Na4Bi2O5 (space group P-1, #2) | ML-DFT-HSE06 | clamped-ion dielectric permittivity ε(∞): 3.6
Li2Si2O5 (LS2) (space group Ccc2, #37) | ML-DFT-r2SCAN | clamped-ion permittivity ε∞ computed with the r2SCAN functional: 2.4
NaCuO2 (sodium cuprate(III)) (space group P63/mmc, #194) | ML-r2SCANh | clamped-ion dielectric permittivity ε(∞): 5.1
Sr2LuTaO6 (space group Fm-3m, #225) | ML-DFT-HSE06 | clamped-ion dielectric permittivity ε(∞): 3.9
CdBeS2 (space group Pna21, #33) | ML-DFT-r2SCAN | clamped-ion dielectric permittivity ε(∞): 5.3
K3Pr2Br9 (space group R-3c, #167) | ML-r2SCAN and r2SCAN+rVV10 | clamped-ion dielectric permittivity ε(∞): 3.1
Ga2FeGe15Ir12 (space group P213, #198) | ML-DFT-r2SCAN | clamped-ion dielectric permittivity ε(∞): 23
PrNdMo2N6 (space group R3, #146) | ML-r2SCANh | clamped-ion dielectric permittivity ε(∞): 10
SrHfBi2O6 (space group Pnma, #62) | ML-HSE06, on the structure from r2SCAN | clamped-ion dielectric permittivity ε(∞): 4.7
Hf2TiSiSn2Ge2O16 (space group C2, #5) | ML-DFT-HSE06 | clamped-ion dielectric permittivity ε(∞): 4.0
Y12Ga20O47Se (space group P1) | ML-DFT-r2SCAN | clamped-ion permittivity ε∞ computed with the r2SCAN functional: 4.1
C11H11N3 (space group C2) | ML-DFT-HSE06 | clamped-ion dielectric permittivity ε(∞): 3.0